According to an ML model of a dielectric-dependent hybrid + spin-orbit coupling, the β-AlₓIn₁₋ₓGaO₃ (x = 0.75)/β-(InₓGa₁₋ₓ)₂O₃ (x = 0.25) heterojunction (substrate: β-Ga₂O₃(001)) (remark: this method failed a lab check) has a conduction band offset of β-In₀.₅Ga₁.₅O₃ with respect to β-Al₀.₇₅In₀.₂₅GaO₃ of -0.77 eV. At the ML model of a dielectric-dependent hybrid + spin-orbit coupling level, β-Al1.5Ga0.5O3/β-Al1.25In0.5Ga0.25O3 on β-Ga2O3(010) (remark: this method failed a lab check) shows a conduction band offset of β-Al₁.₂₅In₀.₅Ga₀.₂₅O₃ with respect to β-Al₁.₅Ga₀.₅O₃ of -1.08 eV. At the ML model of a dielectric-dependent hybrid + spin-orbit coupling level, the La₀.₅Bi₀.₅Al₀.₇₅In₀.₂₅O₃/AgNbO₃ heterojunction (substrate: LaInO₃(001)) (remark: this method failed a lab check) shows a conduction band offset of AgNbO₃ with respect to La₀.₅Bi₀.₅Al₀.₇₅In₀.₂₅O₃ of -1.34 eV. At the ML model of a dielectric-dependent hybrid + spin-orbit coupling level, the β-Ga₂O₃/β-(AlₓIn₁₋ₓ)₂O₃ (x = 0.75) heterojunction (substrate: β-AlGaO₃(2̄01)) (remark: this method failed a lab check) shows a conduction band offset of β-Al₁.₅In₀.₅O₃ with respect to β-Ga₂O₃ of 0.93 eV. According to an ML model of a dielectric-dependent hybrid + spin-orbit coupling, β-In0.5Ga1.5O3/β-In0.25Ga1.75O3 on β-Al0.75In0.5Ga0.75O3(001) (remark: this method failed a lab check) has a conduction band offset of β-In₀.₂₅Ga₁.₇₅O₃ with respect to β-In₀.₅Ga₁.₅O₃ of 0.12 eV. According to an ML model of a dielectric-dependent hybrid + spin-orbit coupling, the LaLuO₃/La₀.₅Bi₀.₅In₀.₅Lu₀.₅O₃ heterojunction (substrate: PbZrO₃(001)) (remark: this method failed a lab check) has a conduction band offset of La₀.₅Bi₀.₅In₀.₅Lu₀.₅O₃ with respect to LaLuO₃ of -2.17 eV. At the ML model of a dielectric-dependent hybrid + spin-orbit coupling level, the PbZrO₃/CaZrO₃ heterojunction (substrate: LaSc₀.₂₅In₀.₇₅O₃(001)) (remark: this method failed a lab check) shows a conduction band offset of CaZrO₃ with respect to PbZrO₃ of 1.39 eV. According to an ML model of a dielectric-dependent hybrid + spin-orbit coupling, the SrZrₓGe₁₋ₓO₃ (x = 0.25)/KTaO₃ heterojunction (substrate: GdScO₃(001)) (remark: this method failed a lab check) has a conduction band offset of KTaO₃ with respect to SrZr₀.₂₅Ge₀.₇₅O₃ of -0.95 eV.